# Estimates from a network trained on simulations for materials that may not exist

ML-r²SCAN+rVV10 with HSE06 band edges run on Ce (001) on top of YF3 (010) finished: electron Schottky barrier = 2.53 eV
ML-r²SCAN+rVV10 with HSE06 band edges run on Cu (001) on top of BaO (110) finished: electron Schottky barrier = 0.76 eV
ML-r²SCAN+rVV10 with HSE06 band edges run on TiN (001) on top of ZrSiO4 (101) finished: electron Schottky barrier = 2.11 eV
ML-r²SCAN+rVV10 with HSE06 band edges run on Re(0001) on BiOCl(001) (matlockite structure) finished: electron Schottky barrier = -0.06 eV
ML-r²SCAN+rVV10 with HSE06 band edges run on Cu3Au (111) on top of corundum-type In2O3 (0001) finished: electron Schottky barrier = -0.02 eV
ML-r²SCAN+rVV10 with HSE06 band edges run on Ni (001) on top of corundum-type In2O3 (0001) finished: electron Schottky barrier = -0.40 eV
ML-r²SCAN+rVV10 with HSE06 band edges run on Sn (100) on top of La2SiO5 (100) finished: electron Schottky barrier = 2.58 eV
ML-r²SCAN+rVV10 with HSE06 band edges run on Zn(0001) on GeO2(0001) (quartz structure) finished: electron Schottky barrier = 0.34 eV
ML-r²SCAN+rVV10 with HSE06 band edges run on Cd (0001) on top of LaInO3 (100) finished: electron Schottky barrier = 1.29 eV
ML-r²SCAN+rVV10 with HSE06 band edges run on TiAl (101) on top of β-silicon nitride-type Si3N4 (0001) finished: electron Schottky barrier = 3.47 eV
ML-r²SCAN+rVV10 with HSE06 band edges run on TiN(001) on BaO-ended BaZrO3(001) (cubic perovskite structure) finished: electron Schottky barrier = 0.61 eV
ML-r²SCAN+rVV10 with HSE06 band edges run on Co(0001) on SrF2(111) (fluorite structure) finished: electron Schottky barrier = 3.45 eV